monoclinic OsSbS in P21/c, (010) slab, from the bulk band edges by ML-r²SCAN -> ionization energy 5.2 eV
hexagonal SrZnNb in P-6m2 by ML-r²SCAN -> phonon-limited resistivity at 300 K 54 μΩ cm